Read every value below as a machine-learned estimate of what the stated method would give, not as a calculation or measurement. Some random noise has been added.

For RuAl(110) on MoC(10-10) (tungsten carbide structure) with Ti at an areal density of 2.7 nm^-2 trapped beneath the film (remark: this method has passed no lab check, and failed one on pairs that react), we find the surrogate r2SCAN+rVV10 relaxed adhesion energy (work per area to split the interface, minimized over which surface keeps the impurity) to be 3.20 J/m2.
With the surrogate HSE06 functional, the defect binding energy (pair and separate parts all uncharged, positive means bound) for the Pt_i defect and Ta at a site normally held by Si on neighbouring sites in SiGe works out to 1.0 eV.
For Nb occupying one Si site paired with Au on the Si sublattice at nearest-neighbour distance in SiGe, ordered as zinc blende (the real alloy is random) (remark: all defects neutral), the defect-defect binding energy expected from surrogate HSE06 is about 1.2 eV.
Based on surrogate r2SCAN, the dopant segregation energy (positive if the dopant prefers the semiconductor interior to every interface site) for one N atom in place of a host Ge atom at the interface that Ge(110) forms with ZrRh3 (relaxed from COD 1539035) (remark: an idealized interface) is estimated at about -1.6 eV.
This section concerns the Cu(111)/lithium metasilicate-type Li2SiO3(100) interface with a sheet density of 1.3e15 O atoms per cm² (remark: not checked against measurements), whose relaxed separation work in surrogate r2SCAN is 0.8 J/m².
In this work, the best-site segregation energy (interface minus semiconductor interior) for an extra Sc atom between lattice sites at an interface site in the Sc/Si(001) stack (remark: an idealized interface) at the surrogate r2SCAN level is -1.7 eV.
Estimated defect binding energy (pair and separate parts all uncharged, positive means bound) for the nearest-neighbour configuration of the Ge monovacancy and the Ta_Ge substitutional defect in Ge (surrogate HSE06): 2.54 eV.
When Si on the F sublattice adjacent to one Li atom in an interstitial position in CaF2 is treated with surrogate HSE06, the pair binding energy (energy of the isolated neutral defects minus that of the neutral pair) is about 3.1 eV.
Note on one Sb atom in place of a host Si atom at the interface between ZrGe2 and SiGe(001) (remark: an idealized interface): best-site segregation energy (interface minus semiconductor interior) with surrogate r2SCAN is about -0.7 eV.
The surrogate r2SCAN data give the relaxed work of separation (impurity left on the energetically preferred surface) for the Cu(111)-on-VB(101) (CrB structure) interface carrying 5.9e14 atoms/cm² of Cl (remark: not checked against measurements) as 0.4 J/m2.
For the Hf-on-Si substitution immediately neighbouring the Pd-on-Zr substitution in zircon, ZrSiO4, surrogate HSE06 gives the binding energy (energy released when two neutral defects form a neutral pair) as 1.1 eV.
The surrogate HSE06 value of the binding energy (neutral pair relative to its separate neutral parts, positive if bound) for Si containing Ge at a site normally held by Si and a single Cr interstitial as nearest neighbours is -0.1 eV.
Within the surrogate r2SCAN approximation, the relaxed separation work (lower of the values for leaving the impurity on the film or on the substrate) for Y2SiO5(-111) (X2 oxyorthosilicate structure) coated with Co(0001), with B at an areal density of 13.2 nm^-2 at the boundary (remark: not checked against measurements) takes the value 1.3 J/m².
The surrogate HSE06 result for the defect binding energy (pair and separate parts all uncharged, positive means bound) of Ge with the Na interstitial sitting right next to As on the Ge sublattice is about 0.3 eV.
